Learned estimates of DFT results for known or invented materials.

silver gold gallium selenide (AgAuGa₂Se₄) (space group No. 82) / ML-r2SCAN+rVV10 / estimated hydrostatic deformation potential of the gap (dE_g/dlnV): -3.26 eV
GaZrSbO₆ (space group No. 102), calculated at 300 K / ML-r2SCAN+U / heat-capacity-weighted phonon–phonon linewidth in per cent of frequency: 1.79
chromium tin fluoride (CrSnF₇) (space group No. 74) / ML-r2SCAN+U shifted to the HSE06 gap / threshold energy for direct absorption of 1 per micrometer: 5.51 eV
La₃Al₃Ga₂Co₆ intermetallic (space group No. 71) / ML-r2SCAN / reflectance at 450 nm: 51.4 %
Pb3SbF9 (space group P4/nmm) / ML-r2SCAN+rVV10 / phonon contribution to the Helmholtz free energy (T = 100 K): 29.0 meV atom⁻¹
La3MoO6 (space group R-3) / ML-r2SCAN+U / in-plane (ab) hole effective mass: 9.7 m0
Be₈BCl₆F₂₅ (space group No. 122) / ML-r2SCAN with spin–orbit coupling / linear-in-k valence-band spin-splitting parameter: 0.0151 eV Å
Sr₅Sc₅AlGa intermetallic (space group No. 164) / ML-r2SCAN / net spin moment: 0.004 μ_B/atom
iron cobalt germanide (Fe₁₂Co₁₅Ge₄) (space group No. 139) / ML-r2SCAN / volume dependence of the magnetic moment, ∂ln m/∂ln V: 0.40
Ag₂BiAsTe₄ (space group No. 10) / ML-r2SCAN+rVV10 / position of the lowest plasmon resonance: 15.1 eV
barium zinc antimonide (Ba₄Zn₃Sb₈) (space group No. 121) / ML-r2SCAN+rVV10 / solar absorptivity of the opaque material: 50.7 %
ordered ScIn₀.₅Al₂.₅ (space group No. 217) / ML-r2SCAN / fraction of daylight transmitted by a 10-nm-thick film: 14.6 %
scandium aluminum selenide (ScAlSe₃) (space group No. 62) / ML-r2SCAN+rVV10 / bandgap pressure coefficient α_P: -20 meV/GPa
LaMgSn2 (space group I-42m) / ML-r2SCAN / resistivity–mean free path product along the worst axis: 107 ×10⁻¹⁶ Ω m²
iron platinum arsenide (FePtAs₆) (space group No. 12) / ML-r2SCAN / phonon contribution to the Helmholtz free energy (T = 1000 K): -348 meV atom⁻¹
SrSb2O6 (space group P-31m) / ML-r2SCAN shifted to the HSE06 gap / index of refraction at 589 nm for light polarized perpendicular to the c-axis: 1.82
potassium barium protactinium oxide (K₃Ba₂PaO₆) (space group No. 164) / ML-r2SCAN / in-plane (ab) electron effective mass: 2.25 m0
calcium bismuth phosphide (Ca₃BiP) (space group No. 59) / ML-HSE06 / sub-bandgap reflectance: 0.246
K₁₂Cu₄Si₃Ag₂Sb₃ (space group No. 1), calculated at 300 K / ML-r2SCAN+rVV10 / median group velocity v_g of the heat carriers: 1.70 km/s
Y₂PdZn₃ intermetallic (space group No. 121) / ML-r2SCAN / Debye temperature: 246 K
Nb6IrGa (space group Pm-3) / ML-r2SCAN / average elastic wave velocity v_m: 3.39 km/s
ScIn₃ intermetallic (space group No. 221) / ML-r2SCAN / density of states at the Fermi energy: 0.513 per eV per atom
MnSnAs8Se14 (space group Pm) / ML-r2SCAN+rVV10 / longitudinal sound velocity: 3.00 km/s
NiIr₂Cu intermetallic (space group No. 229) / ML-r2SCAN / ε″ (interband, 1.5 eV): 43.0
Fe₃NbAg intermetallic (space group No. 166), (0001)-oriented surface / ML-r2SCAN / average surface stress (f_xx + f_yy)/2 (positive in tension): 1.67 N/m
SeW₇ (space group No. 225) / ML-r2SCAN / density: 17.6 g/cc
manganese yttrium oxide (Mn₂YO₄) (space group No. 91) / ML-r2SCAN+U / energy separation to the next valence band of the same spin: 0.002 eV
Li4PNb3O12 (space group R3), Li on P's site / ML-r2SCAN with HSE06 band edges (remark: further charges may be stable) / donor level (+/0) below E_c: 3.35 eV
BaVO₂(AsO₄) (space group No. 14) / ML-r2SCAN / net spin moment: 0.000 μ_B/atom
strontium chromium molybdenum oxide (Sr₃CrMoO₇) (space group No. 194) / ML-r2SCAN+U shifted to the HSE06 gap / threshold energy for direct absorption of 10 per micrometer: 2.41 eV
Cd(0001) on NaTaO₃(010) (orthorhombic perovskite structure) / ML-r2SCAN+rVV10 (remark: this method failed a lab check) / contact angle: 92 deg
yttrium palladium phosphide (Y₂Pd₈P) (space group No. 123) / ML-r2SCAN / minimum plasma frequency: 2.78 eV